| Crystal | Space group | Method | Result |
|---|---|---|---|
| HfCoSi4 | C2/m | ML-DFT-r2SCAN | Poisson's ratio ν 0.23 |
| ordered MgGe0.5Si0.5P2 | I-4 | ML-DFT-r2SCAN | mean LO phonon frequency ω_LO 51 meV |
| Bi3GaSe6 | R3m | ML-r2SCAN and r2SCAN+rVV10 | largest ω_LO among the polar modes 225 cm⁻¹ |
| Mg2Pd3O8 | C2/m | ML-r2SCAN+U | Poisson's ratio ν 0.34 |